Surrogate-model predictions

film of Fm3̄m NbN(100) on P6̄2m Pt₂Ge(101̄1) | estimated r2SCAN+rVV10 | work of separation W_sep: 2.1 J m⁻²
film of Cmcm Zr₃AlN(010) on P4₂/mnm MgF₂(110) | estimated r2SCAN+rVV10 (remark: this method failed a lab check: work of separation) | work of separation W_sep: 1.2 J m⁻²